The numbers that follow are not calculations or measurements: all are machine-learned estimates of what the specified method would give. Some random noise has been added.

Density functional theory with ML-estimated HSE06 puts the neutral complex binding energy for a pair of adjacent defects in SiGe comprising the Si monovacancy and the Se_Ge substitutional defect at 2.9 eV.
The ML-estimated HSE06 functional places the stepwise interstitial binding energy for the defect in Si (Fd-3m) made by adding Li at an interstitial site to the Ge3V cluster (remark: all defects neutral) at 2.1 eV.
[ML-estimated r2SCAN] The bulk-to-interface transfer energy (dopant energy at the best interface site minus that in the semiconductor) for a substitutional Sn atom placed at the Ti5Ge3 (Mn5Si3 type)-on-Ge(001) interface (remark: an idealized interface) is -0.22 eV.
Our ML-estimated r2SCAN estimate of the segregation energy for the N_i defect at the ScSi/Si(111) interface (remark: an idealized interface) is -2.6 eV.
When the interface between Ce(001) and C40-type TaSi2(10-11) containing 1.1e15 atoms/cm² of B (remark: this method has passed no lab check, and failed one on pairs that react) is treated with ML-estimated r2SCAN+rVV10, the relaxed work of separation (cost per unit area of detaching the film, with the impurity on the more favourable face) is about 3.0 J/m2.
The ML-estimated HSE06 functional places the association energy (energy released on pairing, with all species neutral) for the Pt interstitial and a single Mo atom replacing Ca in adjacent positions in the CaF2 lattice at 2.02 eV.
For a system consisting of an extra Au atom between lattice sites in the interfacial region of PdSn3 (relaxed from COD 1536193)/Si(110) (remark: an idealized interface), the ML-estimated r2SCAN segregation energy (energy change on moving the dopant from inside the semiconductor to its most stable interface site) is about -2.4 eV.
Property: dopant segregation energy; system: an interstitial C atom located at the Si(001)/amorphous Ta0.7Ga0.3O2.2 boundary (remark: an idealized interface; a learned potential made the glass); ML-estimated r2SCAN value: -2.9 eV.
Method: ML-estimated r2SCAN; property: segregation energy; structure: PdSn3 on Si(110) with Cr at an interstitial site at the interface (remark: an idealized interface); value: -1.3 eV.
The ML-estimated r2SCAN result for the segregation energy (best interface site versus semiconductor bulk, negative values favour pile-up) of the C49-TiSi2/SiGe(110) interface with interstitial Co (remark: an idealized interface) is -3.0 eV.
The value we adopt for the ML-estimated HSE06 binding energy (drop in energy from two distant neutral defects to one neutral pair) of a single La atom replacing Ge immediately neighbouring Mn at an interstitial site in SiGe is 2.2 eV.
Evaluating the neutral-state binding energy for the 1NN complex of Ru substituting for Ga with the H interstitial in InGaAs2 with ML-estimated HSE06 gives 1.6 eV.
If ML-estimated HSE06 is used for the 1NN complex of Zr at an interstitial site with the C-on-Ga substitution in zinc-blende GaP, the resulting complex binding energy (sum of the two neutral formation energies minus that of the neutral pair) is 2.75 eV.
Evaluating the work of separation (relaxed separated slabs minus the joined interface, per unit area, with the impurity on its preferred side) for a layer of Pt(111) on a substrate of ZrO2(001) (baddeleyite structure) with Al impurities at 6.5e14 cm⁻² sandwiched between them (remark: this method failed a lab check: a work of adhesion's change between two substrates) with ML-estimated r2SCAN+rVV10 gives 2.1 J/m2.
